Estimated by a model fitted to DFT

compound	symmetry	system	method	remark	result
3C-SiC	F4̄3m, no. 216	diffusion of the I_Si-Vac_Si complex, q = -1	surrogate DFT-r2SCAN	-	migration barrier 4.5 eV
α-quartz SiO2	P3221	Zr on Si's site next to interstitial vanadium (V, which isn't a vacancy)	ML-estimated DFT-HSE06	-	E_bind (isolated defects minus complex) for p-type limit, EF = Ev 0.3 eV
AlAs	-	Ta interstitial migration, q = +2	ML-estimated DFT-r2SCAN	-	migration barrier 2.02 eV
sapphire (Al₂O₃)	-	interstitial vanadium paired with a W-for-Al substitution	ML-predicted DFT-HSE06	shallow levels aren't counted	ε(+6/+5) − Ev 1.31 eV
zinc blende SiGe	F4̄3m, no. 216	interstitial vanadium paired with interstitial H, long-range-ordered alloy	surrogate DFT-HSE06	shallow levels aren't counted	ε(+1/0) − Ev 0.54 eV
bulk 2H-WS₂	P6₃/mmc, no. 194	Cr interstitial migration, q = +1	ML-DFT-r2SCAN	-	migration barrier 0.96 eV
AlN	-	S-for-N substitution paired with a C-for-Al substitution	estimated DFT-HSE06	-	E_bind (isolated defects minus complex) for C_Al⁺¹ + S_N⁺¹ → (C_Al–S_N)⁺² 0.58 eV
bixbyite In₂O₃	-	interstitial N paired with a Si-for-In substitution	ML-predicted DFT-HSE06	shallow levels aren't counted	ε(+2/+1) − Ev 1.78 eV
diamond cubic Si	Fd-3m	Pd on Si's site next to interstitial F	estimated DFT-HSE06	-	E_bind (isolated defects minus complex) for Pd_Si⁰ + Fᵢ⁻¹ → (Pd_Si–Fᵢ)⁻¹ 0.94 eV
rutile TiO2	P42/mnm	W on Ti's site next to Zr on Ti's site	ML-predicted DFT-HSE06	-	E_bind (isolated defects minus complex) for W_Ti⁰ + Zr_Ti⁰ → (W_Ti–Zr_Ti)⁰ 0.02 eV
β-Ga₂O₃	-	interstitial Li paired with a K-for-Ga substitution	estimated DFT-HSE06	shallow levels aren't counted	acceptor ionization energy (0/-1) 1.18 eV
GaN	-	Cr interstitial migration, q = +1	ML-DFT-r2SCAN	-	migration barrier 1.37 eV
CuAu-I ordered InGaAs₂	-	Ga vacancy defect paired with a W-for-In substitution, long-range-ordered alloy	surrogate DFT-HSE06	shallow levels aren't counted	ε(+1/0) − Ev 0.15 eV
monoclinic HfO₂	-	Hf vacancy defect paired with an In-for-Hf substitution	ML-predicted DFT-HSE06	-	E_bind (isolated defects minus complex) for In_Hf⁻¹ + Vac_Hf⁻² → (In_Hf–Vac_Hf)⁻³ 0.08 eV
sinoite (Si₂N₂O)	-	In-for-Si substitution paired with an Ag-for-Si substitution	ML-DFT-HSE06	-	E_bind (isolated defects minus complex) for Ag_Si⁰ + In_Si⁰ → (Ag_Si–In_Si)⁰ 0.71 eV
GaAs	F-43m	F migration by the vacancy mechanism, zinc-blende, on As's site, paired with a vacancy of As, charge +1	ML-predicted DFT-HSE06	-	migration barrier 2.58 eV